Rough figures, taken from calculations and perturbed at random.

If you need the relative energy of the most stable configuration found at 4.52 Å separation (q = 0, closest pair set to zero) for F on O's site next to In on Hf's site in monoclinic HfO2 (P21/c), approximate DFT-r2SCAN gives about 0.1 eV.
Density functional theory with approximate DFT-HSE06 puts the relative energy E_rel on a lattice site in the 1st atomic plane of Si (main interface site taken as zero) for Be_Si at the GaP/Si(001) heterointerface (areal density 1.69 × 10¹⁴ cm⁻²) at 0.00 eV.
In approximate DFT-r2SCAN, the relative energy of the most stable configuration found at 4.37 Å separation (q = -3, closest pair set to zero) associated with a B–vacancy defect pair (B_Al–V_Al) in AlN (remark: B_Al–v_Al can rearrange into a lower defect) is 0.19 eV.
Result for a Se–Sn defect pair (Se_As–Sn_Ga) in GaAs, approximate DFT-HSE06 level, binding energy for (Se_As–Sn_Ga) (q = +2) formed from Se_As (q = +1) + Sn_Ga (q = +1) (positive means attraction): -0.4 eV.
Within approximate r2SCAN+rVV10 with HSE06 band edges, the conduction band lineup (MoSe₂ measured from SnS₂) for monolayer MoSe₂ stacked on monolayer SnS₂ comes to 0.8 eV.
For a S–S defect pair (S_O–S_O) in monoclinic HfO₂ (remark: a level of S_O–S_O may be missing), the approximate DFT-HSE06 metastable transition level ε(2+/3+) measured from the VBM is about 1.03 eV.
The predicted valence band lineup (antimonene measured from Bi₂Se₃) for monolayer Bi₂Se₃ stacked on monolayer antimonene (remark: unreliable, as it has next to no gap; this method failed a lab check: barrier for holes), using approximate r2SCAN+rVV10 with HSE06 band edges, is 1.6 eV.
The transition level ε(2-/0) measured from the VBM obtained with approximate PBE0 for a Ge–N defect pair (Ge_Al–N_O) in alpha-Al₂O₃ (R-3c) is about 6.97 eV.
Result for the In₀.₁₂₅Ga₀.₈₇₅As₀.₂₅P₀.₇₅/AlP heterojunction on AlAs₀.₁₂₅P₀.₈₇₅(001), approximate HSE06 with spin–orbit coupling level, conduction band lineup (AlP measured from In₀.₁₂₅Ga₀.₈₇₅As₀.₂₅P₀.₇₅): -0.96 eV.
Approximate DFT-r2SCAN predicts the migration barrier Em in the [0 1 0] direction for migration of the N_O–V_O pair in zircon-type HfSiO₄ (q = -1) (remark: At the highest saddle the closed shell isn't the lowest electronic state) to be about 4.24 eV.
The approximate HSE06 (Ansatz, on a learned potential's structure, mesh ang: 32) energy of segregation per defect for the O-doped W Σ3(112) grain boundary (interstitial site 1) is about -2.17 eV.
The approximate DFT-r2SCAN result for the partition energy E_part (in In₀.₅Ga₀.₅As − in InP) of S in place of As or P at the interface of In0.5Ga0.5As on InP(001) (1.43×10¹⁴ per cm²) is about 0.0 eV.
Method: approximate DFT-r2SCAN; property: relative energy of the most stable configuration found at 4.7 Å separation (q = 0, closest pair set to zero); structure: a B–N defect pair (B_Ga–N_As) in GaAs; value: about -0.6 eV.
The approximate HSE06 with spin–orbit coupling result for the conduction band lineup (AlAs₀.₆₈₇₅Sb₀.₃₁₂₅ measured from In₀.₅₆₂₅Ga₀.₄₃₇₅As₀.₈₇₅Sb₀.₁₂₅) of the In₀.₅₆₂₅Ga₀.₄₃₇₅As₀.₈₇₅Sb₀.₁₂₅/AlAs₁₋ₓSbₓ (x = 0.3125) heterojunction on InP(001) is about 0.94 eV.
The approximate r2SCAN with HSE06 band edges value of the electron injection barrier for c-BN(001) with a ZrRh₃ overlayer (remark: this method failed its lab check) is about 3.82 eV.
